Values estimated by a neural network for real and hypothetical materials (not simulated directly)

| formula | symmetry | method | spacing of the two lowest CBs [eV] |
|---|---|---|---|
| C$_6$H$_6$Cu$_2$O$_6$ | #12 | ML-r2SCAN+rVV10 | 0.06 |
| Rb$_2$BaFBr$_3$ | #71 | ML-r2SCAN+rVV10 | 0.92 |